# Neural-network predictions (not calculations)

* Cd2GeSiP4 [I-4]: ML-r2SCAN shifted to the HSE06 gap static index of refraction (electronic only) 3.09
* Hf3PtSb7 [No. 62]: ML-r²SCAN lowest plasmon energy 16.9 eV